Rough figures, taken from calculations and perturbed at random

{"formula": "zircon-type HfSiO4", "case": "vacancy of O next to interstitial H", "xc": "approximate HSE06", "complex binding energy, v_O(-1) + H_i(-1) → v_O–H_i(-2) [eV]": 0.76}
{"formula": "beta-Si3N4", "sg": "P63/m", "case": "vacancy of Si next to interstitial O", "xc": "approximate HSE06", "remark": "the host may rearrange around v_Si–O_i(-5); v_Si–O_i(-5) may not be converged; v_Si–O_i can rearrange into a lower defect; v_Si can rearrange into a lower defect; the host may rearrange around O_i(-2)", "complex binding energy, v_Si(-3) + O_i(-2) → v_Si–O_i(-5) [eV]": -1.21}
{"formula": "α-Al2O3", "case": "F substituting for O and Y on the Al sublattice side by side", "xc": "approximate HSE06", "E_C − ε(+1/-1) [eV]": 1.3}
{"formula": "cubic diamond (C)", "case": "one H atom in an interstitial position and substitutional Be on the C site side by side", "xc": "approximate HSE06", "binding energy associated with Be_C(-1) + H_i(+1) → Be_C–H_i(0) [eV]": 3.96}
{"formula": "rutile SnO2", "case": "nearest-neighbor pair of Sb replacing a Sn atom and substitutional Nb on the Sn sublattice", "xc": "approximate HSE06", "binding energy when E_F lies at the valence band's top [eV]": -0.25}
{"formula": "LiTaO3", "sg": "R3c", "case": "Na(i) [+1], rhombohedral", "xc": "approximate r2SCAN", "rate-limiting migration barrier (in all three dimensions) [eV]": 2.61}
{"formula": "Al", "sg": "Fm-3m", "case": "Cu_Al-V_Al pair, fcc", "xc": "approximate r2SCAN", "migration barrier (in all three dimensions) [eV]": 1}
{"formula": "rhombohedral LaAlO3", "case": "Ca in place of one La atom next to Sr at a La site", "xc": "approximate HSE06", "pair binding energy (Ca_La(0) + Sr_La(-1) → Ca_La–Sr_La(-1)) [eV]": -0.02}
{"formula": "Hf0.5Zr0.5O2 in hafnia's polar orthorhombic form, with Hf and Zr in alternate (001) planes", "case": "vacant O site beside substitutional W on the Hf sublattice", "xc": "approximate HSE06", "binding energy associated with W_Hf(0) + v_O(+2) → W_Hf–v_O(+2) [eV]": 0.29}
{"formula": "silicon", "case": "Au_Si substitution", "xc": "approximate HSE06", "0/-1 thermodynamic level (from VBM) [eV]": 0.85}
{"formula": "polar orthorhombic HfO2", "case": "one La atom in place of a host Hf atom next to Ta occupying one Hf site", "xc": "approximate HSE06", "binding energy of the complex formed via La_Hf(-1) + Ta_Hf(0) → La_Hf–Ta_Hf(-1) [eV]": 0.02}
{"formula": "bixbyite In2O3", "sg": "Ia-3", "case": "interstitial F with one F atom in an interstitial position as its nearest neighbour", "xc": "approximate HSE06", "remark": "F_i–F_i(0) can rearrange into a lower defect; F_i–F_i can rearrange into a lower defect; F_i can rearrange into a lower defect", "binding energy (positive if they attract) (between neutral defects) [eV]": 0.34}